ML-r2SCAN+rVV10 shifted to the HSE06 gap gives C8H12S6O3 (Pm) a refractive index at 589 nm of 1.87.